Surrogate-model predictions

| Compound | Symmetry | System | Method | Result |
|---|---|---|---|---|
| Hf0.5Zr0.5O2 in hafnia's polar orthorhombic form, with Hf and Zr in alternate (001) planes | - | Ca_Zr-Ti_Hf pair | estimated HSE06 | binding energy associated with Ca_Zr(-2) + Ti_Hf(0) → Ca_Zr–Ti_Hf(-2) 0.24 eV |
| wurtzite GaN | - | C on Ga's site next to Hf on Ga's site | ML-HSE06 | fixed-charge binding energy for C_Ga(+1) + Hf_Ga(+1) → C_Ga–Hf_Ga(+2) 0.04 eV |
| monoclinic HfO2 | P21/c | Ta on Hf's site next to interstitial Li | surrogate HSE06 | neutral complex dissociation energy 0.82 eV |
| monoclinic ZrO2 | - | rhenium on the zirconium site paired with an extra, interstitial oxygen atom | ML-estimated HSE06 | binding energy (positive if they attract) (Fermi level at the conduction band's bottom) -0.56 eV |
| zinc-blende ZnS | - | nearest-neighbor pair of a potassium atom occupying a zinc site and substitutional chlorine on the sulfur sublattice | ML-estimated HSE06 | binding energy of the complex formed via Cl_S(+1) + K_Zn(-1) → Cl_S–K_Zn(0) 0.86 eV |
| wurtzite BeO | - | interstitial K atom next to Ta occupying one Be site | surrogate HSE06 | defect-pair binding energy for Ta_Be(-1) + K_i(+1) → Ta_Be–K_i(0) 1.58 eV |
| 2H-MoS2 | P63/mmc | complex of Na at a site normally held by Mo and the Ti_Mo substitutional defect at nearest-neighbour separation | ML-HSE06 | binding energy (positive if they attract) (Na_Mo(-1) + Ti_Mo(0) → Na_Mo–Ti_Mo(-1)) 0.87 eV |
| zinc-blende GaAs | - | Si occupying one Ga site paired with interstitial Ni at nearest-neighbour distance | ML-predicted HSE06 | binding energy with pair and constituents neutral 0.1 eV |
| c-Si | - | complex of Au in place of one Si atom and a N atom at an interstitial site | estimated HSE06 | binding energy (positive if they attract) (between neutral defects) 1.46 eV |
| wurtzite AlN | - | complex of P replacing an Al atom and an Al vacancy | ML-HSE06 | binding energy (positive if they attract) (P_Al(0) + v_Al(-3) → P_Al–v_Al(-3)) 0.81 eV |
| 4H-SiC | - | Sn_C substitutional defect immediately neighbouring a single Ga atom replacing Si | surrogate HSE06 | binding energy for Ga_Si(-1) + Sn_C(0) → Ga_Si–Sn_C(-1) -0.17 eV |
| α-quartz SiO2 | P3221 | copper interstitial beside barium replacing a silicon atom | ML-predicted HSE06 | complex binding energy for total charge -1 3 eV |
| In0.5Ga0.5As, with In and Ga in alternate (001) planes (the real alloy is mostly random) | - | complex of a Fe_In substitution and a sodium atom at an interstitial site | estimated HSE06 | binding energy at E_F = mid-gap 0.4 eV |
| sapphire (Al2O3) | - | nearest-neighbor pair of W in place of one Al atom and C replacing an Al atom | ML-estimated HSE06 | defect-pair binding energy for C_Al(-3) + W_Al(-2) → C_Al–W_Al(-5) 1.79 eV |
| hexagonal La2O3 | - | complex of Ti at a site normally held by La and substitutional Ge on the La site at nearest-neighbour separation | ML-predicted HSE06 | binding energy (positive if they attract) (Ge_La(-3) + Ti_La(-1) → Ge_La–Ti_La(-4)) 0.27 eV |
| anatase (TiO2) | - | complex of Be at a Ti site and a vacant Ti site | surrogate HSE06 | binding energy (positive if they attract) (Fermi level at mid-gap) 0.54 eV |